Machine-learning estimates for known or invented materials

We ran ML-r2SCAN+rVV10 on LiInSn3Bi4Se12 (space group P21) (remark: without LO-TO splitting) and found that its highest-frequency Γ mode without LO–TO splitting is 239 cm⁻¹.
We ran ML-r2SCAN on Sr3Ga3As5 (space group P-1) (remark: without LO-TO splitting) and found that its highest-frequency Γ mode without LO–TO splitting is 261 cm⁻¹.
We ran ML-r2SCAN on Sr7Th2B6H40 (space group Pbcn, no. 60) (remark: without LO-TO splitting) and found that its highest-frequency Γ mode without LO–TO splitting is 2222 cm⁻¹.
When Rb2ScCu3Mo3O15 (space group P-1, no. 2) is calculated with ML-r2SCAN+U (remark: without LO-TO splitting), the highest-frequency Γ mode without LO–TO splitting is 946 cm⁻¹.
When Si3O3N2 (space group Ima2, no. 46) is calculated with ML-r2SCAN (remark: without LO-TO splitting), the highest-frequency Γ mode without LO–TO splitting is 1186 cm⁻¹.
We ran ML-r2SCAN on Zr8AlZnPd2 (space group C2/m, no. 12) (remark: without LO-TO splitting) and found that its highest-frequency Γ mode without LO–TO splitting is 261 cm⁻¹.
We ran ML-r2SCAN on Cu3Ag (space group Pmmn, no. 59) (remark: without LO-TO splitting) and found that its highest-frequency Γ mode without LO–TO splitting is 230 cm⁻¹.
When Ba12Sr3CaSn8 (space group P3m1) is calculated with ML-r2SCAN (remark: without LO-TO splitting), the highest-frequency Γ mode without LO–TO splitting is 139 cm⁻¹.
We ran ML-r2SCAN+rVV10 on CsZnInAs2 (space group P-6m2, no. 187) (remark: without LO-TO splitting) and found that its highest-frequency Γ mode without LO–TO splitting is 218 cm⁻¹.
We ran ML-r2SCAN+U on Ba4Mn3O10 (space group Cmce, no. 64) (remark: without LO-TO splitting) and found that its highest-frequency Γ mode without LO–TO splitting is 740 cm⁻¹.
When Sr2SnO(PO4)2 (space group P-1, no. 2) is calculated with ML-r2SCAN (remark: without LO-TO splitting), the highest-frequency Γ mode without LO–TO splitting is 1129 cm⁻¹.
We ran ML-r2SCAN+U on Mg6MoO8 (space group I4/mmm, no. 139) (remark: without LO-TO splitting) and found that its highest-frequency Γ mode without LO–TO splitting is 660 cm⁻¹.